ML-r2SCAN gives the (210) facet of cubic Ni$_{6}$Zn$_{2}$B (space group Fm$\bar{3}$m, #225) a work function Φ of 4.67 eV.
ML-HSE06 on a learned potential's paths predicts that vacancy-mediated Ba self-diffusion in orthorhombic barium germanate (ion charge: 2, path: the easiest) has a barrier height for migration of 0.89 eV.
ML-r2SCAN+rVV10 predicts that Cu$_{3}$Au (111) bonded to Mo-terminated MoC (0001) (remark: this method failed a lab check) has a reversible work per unit area to separate the interface into two free surfaces of 3.79 J/m2.
ML-r2SCAN predicts that a-B₀.₇₁Hf₀.₂₉O₁.₃₉N₀.₁₇ (remark: a learned potential made the glass) has an ε$_{s}$ of 7.9.
an ML model of a dielectric-dependent hybrid + SOC predicts that the β-(Al$_{x}$Ga$_{1-x}$)$_{2}$O$_{3}$ (x = 0.125)/β-Ga$_{2}$O$_{3}$ heterojunction grown on β-Al$_{0.5}$In$_{0.5}$GaO$_{3}$(010) (remark: this method failed a lab check) has a CBO (second layer relative to the first layer) of -0.22 eV.
ML-r2SCAN+rVV10 gives Zn (0001) bonded to Cu$_{2}$O (111) (remark: this method failed a lab check) a reversible work per unit area to separate the interface into two free surfaces of 1.28 J/m2.
ML-r2SCAN with HSE06 band edges predicts that S on Cd's site in NbZn14Cd2Cu3S20 (space group Ama2) (in the growth that favours it most) (remark: further charges may be stable) has a ΔH$_{f}$ (E$_{F}$ = E$_{VBM}$ + E$_{g}$/2) of 1.84 eV.
ML-r2SCAN predicts that trigonal Ca$_{2}$C$_{12}$As (space group P$\bar{3}$m1, #164) has an electron-phonon resistivity at 300 K of 9.0 μΩ·cm.
ML-r2SCAN+rVV10 predicts that tetragonal Cr$_{2}$CuAs$_{2}$ (space group P4/nmm, #129) has an estimated band gap E$_{g}$ of 0.00 eV.
ML-QSGW gives monoclinic SrScAgSnSe$_{4}$ (space group Pm, #6) an estimated band gap E$_{g}$ of 1.58 eV.
ML-r2SCAN+rVV10 with HSE06 band edges predicts that monolayer WSSe (Se side down) on Ru(10-11) (remark: this method failed a lab check) has a barrier height Φ$_{Bn}$ of 1.02 eV.
ML-r2SCAN+rVV10 with HSE06 band edges gives the monolayer SnSe/Os (0001) interface (remark: this method failed a lab check) a barrier height Φ$_{Bn}$ of 0.72 eV.